## AlCd$_2$CuTe$_4$ in I$\bar{4}$2m, point defect Si$_{\mathrm{Al}}$, in the growth limit that most favours this defect
ML-r²SCAN+rVV10 with HSE06 band edges results
remark: further charges may be stable
formation energy with the Fermi level at midgap: 0.8 eV

## Mg$_8$Se$_7$S in F$\bar{4}$3m, point defect Te$_{\mathrm{Se}}$
an ML model of the study of a defect (r²SCAN, against HSE06's band edges, with one trapped carrier's self-interaction removed) results
remark: further charges may be stable
energy of formation of the defect with the Fermi energy at the gap centre, in the growth limit that favours it: 0.2 eV

## In$_3$AgAs$_2$Te$_2$ in P$\bar{4}$m2, point defect Li$_{\mathrm{i}}$
an ML model of the study of a defect (r²SCAN+rVV10, against HSE06's band edges) results
remark: further charges may be stable
energy of formation of the defect with the Fermi energy at the gap centre, in the growth limit that favours it: 0.4 eV

## germanium(IV) sulfide (GeS$_2$) in Fdd2, point defect Al$_{\mathrm{Ge}}$
an ML model of the study of a defect (r²SCAN+rVV10, against HSE06's band edges) results
remark: further charges may be stable
energy of formation of the defect with the Fermi energy at the gap centre, in the growth limit that favours it: 0.3 eV

## ZnMgTe$_2$ in P$\bar{4}$m2, point defect Ge$_{\mathrm{Te}}$
an ML model of the study of a defect (r²SCAN+rVV10, against HSE06's band edges) results
remark: further charges may be stable
energy of formation of the defect with the Fermi energy at the gap centre, in the growth limit that favours it: 2.2 eV

## Ti$_3$PbO$_7$ in P2$_1$/m, point defect Fe$_{\mathrm{Ti}}$, in the growth limit that most favours this defect
ML-r²SCAN with HSE06 band edges results
remark: further charges may be stable
formation energy with the Fermi level at midgap: 0.2 eV

## trigonal magnesium antimonide, point defect Au$_{\mathrm{i}}$, in the growth limit that most favours this defect
ML-r²SCAN+rVV10 with HSE06 band edges results
remark: further charges may be stable
formation energy with the Fermi level at midgap: 0.9 eV

## Pt$_2$LiNa$_3$O$_6$ in C2/m, point defect O$_{\mathrm{i}}$
an ML model of the study of a defect (r²SCAN, against HSE06's band edges) results
remark: further charges may be stable
energy of formation of the defect with the Fermi energy at the gap centre, in the growth limit that favours it: 2.5 eV

## MgHgSi2P4 in I-4, Co on Mg's site, in the growth that favours it most
ML-r²SCAN with HSE06 band edges results
remark: further charges may be stable
formation energy with the Fermi level at midgap: 1.5 eV

## Pb$_3$Zr$_2$HfO$_9$ in Pbam, point defect Cl$_{\mathrm{O}}$, in the growth limit that most favours this defect
ML-r²SCAN with HSE06 band edges results
remark: further charges may be stable
formation energy with the Fermi level at midgap: 1.7 eV

## C$_{16}$H$_{28}$N$_2$O$_5$ in P1, point defect V$_{\mathrm{N}}$, in the growth limit that most favours this defect
ML-r²SCAN+rVV10 with HSE06 band edges results
remark: further charges may be stable
formation energy with the Fermi level at midgap: 1.6 eV

## BeAs$_2$ in C2/c, point defect O$_{\mathrm{As}}$, in the growth limit that most favours this defect
ML-r²SCAN with HSE06 band edges results
remark: further charges may be stable
formation energy with the Fermi level at midgap: 3.8 eV